Task: estimate the ML-DFT (r2SCAN) result for SrRh2PtMn in #115.
Answer: ε″ (interband, 5 eV) 5.43

Q: What does ML-DFT (r2SCAN) give for MoRhIr in #194?
A: The ε″ (interband, 5 eV) is 11.3.